Estimates, from a fitted model

# ML-estimated direct gap [eV]; ML-estimated microhardness [GPa]; ML-estimated bulk modulus K [gigapascals]
Ge$_{3}$Mo$_{2}$W$_{2}$S$_{14}$ is 1.50 3.98 36
MoNbCsO$_{6}$ is 3.77 4.16 57
CuYSrO$_{3}$ is 3.76 5.6 100
Be$_{3}$SbN is 1.74 8.0 100
RbFe1.85Ba0.15Se3 is 1.04 1.26 20
orthorhombic CuH$_{14}$W$_{5}$N$_{2}$Br$_{4}$ (space group P2$_{1}$2$_{1}$2$_{1}$) is 2.05 2.48 26
Na2PtSi2 is 0.68 4.13 55
orthorhombic ZnNi$_{2}$S$_{6}$N$_{4}$F$_{4}$ (space group Pbcn) is 3.08 2.65 26
SbGa$_{0.99}$Pt$_{0.01}$ is 0.88 4.35 56
FeSc$_{4}$CsSe$_{8}$ is 1.03 2.98 47
Zn$_{2}$SrO$_{4}$ is 3.49 5.2 100
Ag3BiSe3 is 1.13 0.90 32
Ga$_{13}$In$_{2}$As$_{15}$ is 1.32 6.0 71
SrLi$_{4}$Sb$_{2}$ is 2.05 2.79 33
monoclinic Ca$_{3}$Se$_{4}$ (space group C2/m) is 2.20 2.23 45
Nd$_{5}$Cs$_{6}$S$_{3}$Cl$_{15}$ is 4.55 1.04 22
RbDySrS$_{3}$ is 3.92 1.96 46
sodium metazirconate (Na$_{2}$ZrO$_{3}$) is 5.64 4.47 80
monoclinic MgBaGeSe$_{4}$ (space group P2$_{1}$/m) is 2.54 2.14 30
Ag$_{3}$Se$_{4}$O is 1.05 1.26 37
AgScSe$_{2}$ is 1.76 1.44 61
AgTmBaSe$_{3}$ is 2.38 1.81 49
Y0.92Ga1.08O3 is 5.39 12.8 180
FeI is 1.82 1.27 22